At the ML-r2SCAN level, a (010)-oriented surface of Pb3Ba7O2 (space group Cmmm) shows a work function Φ of 2.7 eV.

According to ML-HSE06 + SOC, Cd3MgS4 (space group Cmce) has a conduction-band effective mass of 0.24 m0.

At the ML-HSE06 + SOC level, Hg0.5Mg0.5Se/In0.875Al0.125As on In0.375Al0.625As(001) (remark: this method failed a lab check) shows a ΔEv (Hg0.5Mg0.5Se relative to In0.875Al0.125As) of -0.8 eV.

At the ML-r2SCAN level, neutral v_{N} in MoV3N4 (space group P63/mmc) (in the nitrogen-rich limit) shows an E_form of 2.0 eV.

According to ML-r2SCAN, Ti on 4H-SiC(000-1) has an interfacial energy γ of -1.5 J m-2.

At the ML-r2SCAN level, HfSiO4 with an In3Ru overlayer (remark: a learned potential made the glass) shows a rigid work of separation of 0.3 J m-2.

At the ML-r2SCAN+rVV10 with HSE06 band edges level, cubic GaAs(110) on top of tetragonal CuGaS2(101) shows a ΔEv (GaAs relative to CuGaS2) of 0.6 eV.

At the ML-r2SCAN+rVV10, quasi-harmonic to first order level, Rb2GeSe3 (space group C2/m) shows a r²SCAN orientation-averaged coefficient of linear thermal expansion at 300 K of 27 ppm/K.

At the ML-HSE06 level, KRb2ScSb2 (space group P-3m1) shows a predicted electronic band gap of 1.4 eV.

According to ML-r2SCAN, the (010) surface of Sc2ZrO5 (space group Cc) has an ionization potential of 6.2 eV.

According to ML-r2SCAN, the ZrB2/AlP(001) interface has an interfacial energy γ of 1.6 J m-2.

According to ML-r2SCAN, a (211)-oriented surface of UP4S12 (space group I41/a) (from the bulk band edges) has an ionization potential of 6.3 eV.

According to ML-r2SCAN, RhLa2B10 (space group Pbam) has a heat of formation of -0.7 eV per atom.

At the ML-r2SCAN+rVV10 level, amorphous B60Si29In11 oxide (remark: a learned potential made the glass) shows a Young's modulus of elasticity of 40 GPa.

At the ML-r2SCAN level, a (01-11)-oriented surface of AuPaTh2As2 (space group P-3m1) shows a fluorine adsorption energy calculated with the r²SCAN functional of -2.7 eV.

According to ML-RPBE, a (010)-oriented surface of RuSbTe (space group P21/c) has a RPBE adsorption energy of H of -0.2 eV.

At the ML-r2SCAN level, neutral V_{O} in CaSbO3 (space group P21/c) (in the oxygen-rich limit) shows an E_form of 3.1 eV.

At the ML-r2SCAN+U level, CrLaO4Cl (space group C2/m) shows a bulk elastic modulus of 61 GPa.

At the ML-r2SCAN with HSE06 band edges level, Cl_{O} in calcium metagermanate (space group Pnma) (at the allowed chemical potentials that minimize its formation energy) (remark: further charges may be stable) shows a ΔHf (EF = E_VBM + Eg/2) of 2.6 eV.

At the ML-r2SCAN+U level, Fe2VSiTeO8 (space group P-1) shows a bulk elastic modulus of 56 GPa.

At the ML-r2SCAN level, the (011) surface of Ag6Pt5 (space group Immm) shows a work function Φ of 4.7 eV.

At the ML-r2SCAN level, RhRuTiSb (space group Im-3m) shows an unscreened plasma frequency of 2.5 eV.

At the ML-DD-RSH-CAM level, Sn_{Sb} in zinc monoantimonide (space group Pbca) (remark: further charges may be stable) shows a (0/−) charge transition level above the VBM of 0.0 eV.

At the ML model of a learned potential level, a-Ga–Ge–Se (12 at.% Ga, 27 at.% Ge and 61 at.% Se) shows a mass per unit volume of 4.4 g/cm^3.